Within ML-r²SCAN, a neutral Er-site vacancy ($\mathrm{V_{Er}}$) in AlB2-type ErSi$_{2}$ (Er-rich) is found to have a formation energy of 2.92 eV.
A neutral La-site vacancy ($\mathrm{V_{La}}$) in hexagonal LaFSn [P6$_{3}$/mmc] (La-rich) was studied in ML-r²SCAN, where its formation energy equals 3.96 eV.
A neutral Pd-site vacancy ($\mathrm{V_{Pd}}$) in orthorhombic LaMg$_{10}$Pd$_{2}$ [Fmmm] (Pd-rich) was studied in ML-r²SCAN, where its formation energy equals 2.38 eV.
Within ML-r²SCAN, a neutral Ti-site vacancy ($\mathrm{V_{Ti}}$) in cubic Pd$_{2}$TiSn [Fm-3m] (Ti-rich) is found to have a formation energy of 1.10 eV.
Within ML-r²SCAN, a neutral Au-site vacancy ($\mathrm{V_{Au}}$) in orthorhombic AuPt [Pnma] (Au-rich) is found to have a formation energy of 0.63 eV.
Within ML-r2SCAN+rVV10, a neutral Zn-site vacancy ($\mathrm{V_{Zn}}$) in monoclinic ZnGe$_{2}$P$_{2}$ [P2] (Zn-rich) is found to have a formation energy of 2.27 eV.
A neutral Al-site vacancy ($\mathrm{V_{Al}}$) in rock-salt AlN (Al-rich) was studied in ML-r²SCAN, where its formation energy equals 8.22 eV.
A neutral In-site vacancy ($\mathrm{V_{In}}$) in monoclinic Ac$_{3}$Tl$_{6}$In$_{2}$BiO$_{18}$ [P2$_{1}$/c] (In-rich) was studied in ML-r2SCAN+U, where its formation energy equals 7.12 eV.